Neural-network predictions for possibly hypothetical materials (not simulated directly).

Mn<sub>2</sub>Al<sub>5</sub>Zn<sub>2</sub>Cu<sub>18</sub> intermetallic (space group #6) by ML-r2SCAN => DOS(E<sub>F</sub>) 0.285 per eV per atom
BaUTiO6 (space group P-31c) by ML-r²SCAN shifted to the HSE06 gap with spin–orbit coupling => α<sub>direct</sub> at λ = 589 nm 0.0 per μm
scandium chromium arsenide (Sc<sub>6</sub>CrAs<sub>2</sub>) (space group #189) by ML-r2SCAN => optical reflectivity R at 650 nm 49.7 %
BaTl4Sn3Cl12 (space group Fmm2) by ML-r²SCAN+rVV10 and r²SCAN => strongest infrared line wavenumber 105 cm⁻¹